1. RuAu5Ga6 [Cmmm]: ML-r2SCAN reflectance (450 nm) 62.5 %
2. Hf₄Rh₃Cr [Pm]: ML-r2SCAN reflectance (450 nm) 48.4 %